Estimates for ideal, clean interfaces

| Crystal | Method | Remark | Work of separation [J m⁻²] |
|---|---|---|---|
| tetragonal ZrH2(101) on cubic InSb(100) | ML-estimated r²SCAN+rVV10 | this method failed a lab check: work of separation | 1.18 |
| hexagonal Ru(0001) on monoclinic CuAl(10-1) | ML-estimated r²SCAN+rVV10 | - | 4.11 |
| orthorhombic TaB(001) on rhombohedral YOF(0001) | ML-estimated r²SCAN+rVV10 | this method failed a lab check: work of separation | 0.87 |
| orthorhombic V6Si5(011) on tetragonal NbIr(100) | ML-estimated r²SCAN+rVV10 | - | 4.62 |
| tetragonal Ta2Si(112) on tetragonal CuAl2(110) | ML-estimated r²SCAN+rVV10 | - | 4.27 |
| tetragonal TiAlN2(001) [rock salt (100)] on hexagonal NbSe2(0001) | ML-estimated r²SCAN+rVV10 | - | 1.97 |
| cubic YIr2(111) on cubic LaMg3(111) | ML-estimated r²SCAN+rVV10 | - | 3.81 |
| Pm-3m TiIr3(111) on Fm-3m Fe3Al(111) | ML-estimated r²SCAN+rVV10 | - | 4.28 |